## Cr₂O₆Te (C2/c, monoclinic), temperature: 300 K
ML-r2SCAN+U results
κ_lat without phonon-isotope scattering: 19.1 W m⁻¹ K⁻¹